Surrogate-model predictions

Crystal	Method	Remark	Interfacial work of separation [J/m²]
cubic Pt (100)/cubic Au (100) junction	surrogate r2SCAN+rVV10	-	3.38
cubic ZrMo2 (111)/trigonal CaCd2Sb2 (0001) junction	surrogate r2SCAN+rVV10	this method failed a lab check: work of separation	2.61
orthorhombic AuSn4 (010)/tetragonal BPO4 (100) junction	surrogate r2SCAN+rVV10	this method failed a lab check: work of separation	0.31
cubic MgPd (110)/cubic ZnAl2O4 (110) junction	surrogate r2SCAN+rVV10	this method failed a lab check: work of separation	1.53